{"formula": "Tb3SbO3", "sg": "C2/m", "xc": "ML-r2SCAN meta-GGA", "splitting between the lowest and second-lowest conduction bands [eV]": 0.06}
{"formula": "InBi7Se6O24", "sg": "P1", "xc": "ML-r2SCAN meta-GGA", "splitting between the lowest and second-lowest conduction bands [eV]": 0.15}
{"formula": "AlNaOS", "sg": "Cc", "xc": "ML-r2SCAN meta-GGA", "splitting between the lowest and second-lowest conduction bands [eV]": 1.71}
{"formula": "Ga3YN4", "sg": "Cm", "xc": "ML-r2SCAN meta-GGA", "splitting between the lowest and second-lowest conduction bands [eV]": 1.84}
{"formula": "Sc2LiRbO4", "sg": "P6_3/mmc", "xc": "ML-r2SCAN+rVV10", "splitting between the lowest and second-lowest conduction bands [eV]": 0.06}
{"formula": "Cu3Tm3Sb4", "sg": "I-43d", "xc": "ML-r2SCAN meta-GGA", "splitting between the lowest and second-lowest conduction bands [eV]": 0.03}
{"formula": "C12H15Ta3O4", "sg": "P1", "xc": "ML-r2SCAN+rVV10", "splitting between the lowest and second-lowest conduction bands [eV]": 0.10}
{"formula": "Ga3AlP4", "sg": "P-43m", "xc": "ML-r2SCAN meta-GGA", "splitting between the lowest and second-lowest conduction bands [eV]": 0.01}
{"formula": "Be3ZnSe4", "sg": "R3m", "xc": "ML-r2SCAN meta-GGA", "splitting between the lowest and second-lowest conduction bands [eV]": 0.29}
{"formula": "CsLaSe2O8", "sg": "P-3", "xc": "ML-r2SCAN meta-GGA", "splitting between the lowest and second-lowest conduction bands [eV]": 0.54}
{"formula": "TlY(AsO4)2", "sg": "I-4m2", "xc": "ML-r2SCAN meta-GGA", "splitting between the lowest and second-lowest conduction bands [eV]": 3.70}
{"formula": "Tl3GaF6", "sg": "Fm-3m", "xc": "ML-r2SCAN meta-GGA", "splitting between the lowest and second-lowest conduction bands [eV]": 0.70}
{"formula": "SrNa3P2", "sg": "C2/m", "xc": "ML-r2SCAN meta-GGA", "splitting between the lowest and second-lowest conduction bands [eV]": 0.72}
{"formula": "Ag2BaSiSe2S2", "sg": "C2", "xc": "ML-r2SCAN+rVV10", "splitting between the lowest and second-lowest conduction bands [eV]": 1.49}
{"formula": "Cu2Y2O2TeS", "sg": "P4mm", "xc": "ML-r2SCAN meta-GGA", "splitting between the lowest and second-lowest conduction bands [eV]": 0.37}
{"formula": "La2Ba2Se5", "sg": "Cmcm", "xc": "ML-r2SCAN+rVV10", "splitting between the lowest and second-lowest conduction bands [eV]": 0.14}